A fitted model's guesses for known or invented materials (not first-principles results)

Calculations on CsCaInS<sub>3</sub> (Pnma) with ML-r²SCAN yield a high-frequency dielectric constant ε<sub>∞</sub> of 4.26. Calculations on calcium thiocyanate (C2/c) with ML-r²SCAN yield a high-frequency dielectric constant ε<sub>∞</sub> of 3.58. With ML-r2SCAN and r2SCAN+rVV10, we obtain for ordered Mg<sub>0.8</sub>Zn<sub>0.2</sub>Se (I-4) a high-frequency dielectric constant ε<sub>∞</sub> of 4.58. Calculations on LaWSe<sub>2</sub>O<sub>12</sub> (Cm) with ML-r²SCAN yield an electronic contribution to the dielectric constant from r2SCAN of 3.25. With ML-r2SCAN and r2SCAN+rVV10, we obtain for TlHS4 (P-1) a high-frequency dielectric constant ε<sub>∞</sub> of 5.52. With ML-r²SCAN, we obtain for Cu<sub>5</sub>MgO<sub>8</sub> (P2<sub>1</sub>/c) an electronic contribution to the dielectric constant from r2SCAN of 12.7. With ML-HSE06, we obtain for Y<sub>7</sub>Al<sub>8</sub>ThO<sub>24</sub> (Pm) a high-frequency dielectric constant ε<sub>∞</sub> of 4.09. With ML-HSE06, we obtain for Sr<sub>9</sub>As<sub>2</sub>P<sub>4</sub> (Pna2<sub>1</sub>) a high-frequency dielectric constant ε<sub>∞</sub> of 7.20. Calculations on BeGaAlSe<sub>4</sub> (I-4) with ML-HSE06 yield a high-frequency dielectric constant ε<sub>∞</sub> of 5.96. With ML-r²SCAN, we obtain for Y<sub>2</sub>Sc<sub>5</sub>In<sub>3</sub>Ag<sub>10</sub>O<sub>20</sub> (P3<sub>1</sub>) a high-frequency dielectric constant ε<sub>∞</sub> of 5.29. Calculations on ordered Sr<sub>1.2</sub>Ca<sub>0.8</sub>CdAsP (P2) with ML-r²SCAN yield an electronic contribution to the dielectric constant from r2SCAN of 9.0. Calculations on TiGeO<sub>4</sub> (I4<sub>1</sub>/amd) with ML-r²SCAN yield an electronic contribution to the dielectric constant from r2SCAN of 5.27. With ML-r²SCAN, we obtain for LiPF6 (R-3) a high-frequency dielectric constant ε<sub>∞</sub> of 1.90. Calculations on K<sub>4</sub>NbV<sub>2</sub>PN<sub>8</sub> (P-1) with ML-r²SCAN yield an electronic contribution to the dielectric constant from r2SCAN of 5.74. Calculations on InCu2BSe2S2 (I-4) with ML-r2SCANh yield a high-frequency dielectric constant ε<sub>∞</sub> of 7.46. Calculations on zinc indium selenide (P-6) with ML-r2SCAN and r2SCAN+rVV10 yield a high-frequency dielectric constant ε<sub>∞</sub> of 6.86. With ML-r2SCANh, we obtain for K<sub>2</sub>Mo<sub>2</sub>Se<sub>7</sub> (P2<sub>1</sub>/c) a high-frequency dielectric constant ε<sub>∞</sub> of 6.82. Calculations on Ag<sub>2</sub>CuCoF<sub>7</sub> (Imma) with ML-r2SCAN+U and HSE06 yield a high-frequency dielectric constant ε<sub>∞</sub> of 2.76. Calculations on ordered Cd<sub>0.25</sub>Zn<sub>0.75</sub>Te<sub>0.25</sub>Se<sub>0.75</sub> (P1) with ML-r²SCAN yield an electronic contribution to the dielectric constant from r2SCAN of 6.83. Calculations on TiAg<sub>2</sub>MgSe<sub>2</sub>S<sub>2</sub> (C2) with ML-r2SCAN and r2SCAN+rVV10 yield a high-frequency dielectric constant ε<sub>∞</sub> of 6.62. Calculations on Cs<sub>2</sub>AgTaS<sub>4</sub> (Fddd) with ML-HSE06 yield a high-frequency dielectric constant ε<sub>∞</sub> of 3.66. Calculations on BiSc<sub>7</sub>Se<sub>12</sub> (C2/m) with ML-r²SCAN yield a high-frequency dielectric constant ε<sub>∞</sub> of 8.9. With ML-r2SCAN and HSE06, we obtain for Ba3LuCO8 (R3m) a high-frequency dielectric constant ε<sub>∞</sub> of 3.46. Calculations on ordered CaBeAl<sub>0.75</sub>Ga<sub>0.25</sub>PN<sub>4</sub> (P-1) with ML-r²SCAN yield an electronic contribution to the dielectric constant from r2SCAN of 4.41.